Q: What does ML-HSE06 give for Rb$_4$MnCrCl$_{10}$ [C2/m]?
A: The predicted VBM–CBM gap is 2.68 eV.

Q: What does ML-HSE06 give for LiLa$_2$ZrTa$_3$O$_{13}$ [P2$_1$]?
A: The predicted VBM–CBM gap is 5.12 eV.